Sc$_{2}$Co$_{5}$SiO$_{2}$ (#127) by ML-r2SCAN → imaginary part of the interband dielectric function at 0.75 eV 21.6
NiAuGe$_{2}$ (#164) by ML-r2SCAN → imaginary part of the interband dielectric function at 0.75 eV 42.8
Ba$_{4}$RhCu$_{2}$In (#166) by ML-r2SCAN → imaginary part of the interband dielectric function at 0.75 eV 31.3
Ca$_{3}$Ag$_{2}$Ge (#166) by ML-r2SCAN → imaginary part of the interband dielectric function at 0.75 eV 38.4
Ca$_{2}$Ga$_{8}$Co$_{2}$Pd$_{4}$Au (#10) by ML-r2SCAN → imaginary part of the interband dielectric function at 0.75 eV 51
BaAuZn$_{2}$Al (#44) by ML-r2SCAN → imaginary part of the interband dielectric function at 0.75 eV 41.2
BiAuSe (#156) by ML-r2SCAN+rVV10 → imaginary part of the interband dielectric function at 0.75 eV 70
Ti$_{3}$CrC$_{4}$ (#139) by ML-r2SCAN → imaginary part of the interband dielectric function at 0.75 eV 28.2
CaYFe$_{3}$N$_{3}$ (#164) by ML-r2SCAN+rVV10 → imaginary part of the interband dielectric function at 0.75 eV 19.9
PuPd$_{2}$Ga (#62) by ML-r2SCAN → imaginary part of the interband dielectric function at 0.75 eV 46.2
Ca$_{2}$La$_{2}$ZnSi$_{3}$Ir$_{3}$Pd (#123) by ML-r2SCAN → imaginary part of the interband dielectric function at 0.75 eV 35.4
Ga3ZrRu4 (R-3m) by ML-r2SCAN → imaginary part of the interband dielectric function at 0.75 eV 31.9
Ca4NiZnB2 (Amm2) by ML-r2SCAN → imaginary part of the interband dielectric function at 0.75 eV 32.0
MgPtZn$_{2}$ (#139) by ML-r2SCAN → imaginary part of the interband dielectric function at 0.75 eV 12.5
Nb$_{3}$Fe$_{2}$Ir (#123) by ML-r2SCAN → imaginary part of the interband dielectric function at 0.75 eV 62
Pd$_{7}$SnS$_{2}$As$_{2}$ (#139) by ML-r2SCAN → imaginary part of the interband dielectric function at 0.75 eV 38.1
Mg$_{6}$Mn$_{4}$Zn$_{3}$In$_{8}$Pt$_{12}$ (#65) by ML-r2SCAN → imaginary part of the interband dielectric function at 0.75 eV 58
Sc$_{7}$GaS$_{5}$ (#63) by ML-r2SCAN → imaginary part of the interband dielectric function at 0.75 eV 40.9
La$_{2}$Ni$_{5}$AlSi$_{2}$ (#127) by ML-r2SCAN → imaginary part of the interband dielectric function at 0.75 eV 37.1
Mg$_{8}$AgZn$_{2}$ (#71) by ML-r2SCAN → imaginary part of the interband dielectric function at 0.75 eV 45.4
TaAg$_{2}$Ir (#119) by ML-r2SCAN → imaginary part of the interband dielectric function at 0.75 eV 31.9
ZnInSb$_{2}$ (#122) by ML-r2SCAN+rVV10 → imaginary part of the interband dielectric function at 0.75 eV 14.8
Li$_{2}$CdSn (#216) by ML-r2SCAN → imaginary part of the interband dielectric function at 0.75 eV 4.38
ordered Hf$_{2}$Mg$_{0.5}$Zn$_{2.5}$ (#123) by ML-r2SCAN → imaginary part of the interband dielectric function at 0.75 eV 42.6
YTc$_{3}$Si$_{2}$ (#66) by ML-r2SCAN+rVV10 → imaginary part of the interband dielectric function at 0.75 eV 49.3
CuSb$_{4}$Te$_{6}$ (#47) by ML-r2SCAN → imaginary part of the interband dielectric function at 0.75 eV 55
Sc$_{3}$MgZr$_{2}$N$_{6}$ (#12) by ML-r2SCAN → imaginary part of the interband dielectric function at 0.75 eV 0.90
VRu$_{4}$Ni$_{3}$ (#71) by ML-r2SCAN → imaginary part of the interband dielectric function at 0.75 eV 111
ErZr$_{3}$Hg$_{4}$ (#229) by ML-r2SCAN → imaginary part of the interband dielectric function at 0.75 eV 33.3
Hf$_{4}$Mn$_{3}$Ni (#47) by ML-r2SCAN → imaginary part of the interband dielectric function at 0.75 eV 42.9
Al$_{4}$MoIr$_{5}$ (#187) by ML-r2SCAN → imaginary part of the interband dielectric function at 0.75 eV 29.1
tetragonal Pd$_{2}$CeSi$_{2}$ (I4/mmm, no. 139) by ML-r2SCAN → imaginary part of the interband dielectric function at 0.75 eV 48.4